ML-r²SCAN gives Mg3Co2Zr3 (#193) an estimated band gap with spin-orbit coupling of 0.00 eV.

ML-r²SCAN predicts that AgTeO4 (#2) has an estimated band gap with spin-orbit coupling of 0.51 eV.

ML-HSE06 predicts that PbZnSeN3Cl5 (#24) has an estimated band gap with spin-orbit coupling of 3.35 eV.

ML-r²SCAN predicts that ZrSn7Ca16O32 (#10) has an estimated band gap with spin-orbit coupling of 3.68 eV.